These calculated values have been blurred a little, so none is exact

| crystal | symmetry | case | functional | remark | result |
|---|---|---|---|---|---|
| GaSb | F-43m, no. 216 | Sn interstitial migration, zinc-blende, q = +2 | approximate DFT-HSE06 | - | energy barrier for three-dimensional migration 1.41 eV |
| MgO | Fm-3m, no. 225 | V_Mg-mediated Na_Mg diffusion, rock-salt, q = -3 | approximate DFT-HSE06 | The guest and the vacancy have formal charges of one sign, so they may repel, and be kept together only by the definition | energy barrier for three-dimensional migration 1.41 eV |
| Ti | P63/mmc | He migration by the interstitial mechanism, hcp | approximate DFT-r2SCAN | - | energy barrier for three-dimensional migration 0.39 eV |
| bixbyite In2O3 | Ia-3 | C on O's site | approximate DFT-HSE06 | at or just beyond a band edge in HSE06 | (-/2+) thermodynamic transition level above the valence band edge 2.52 eV |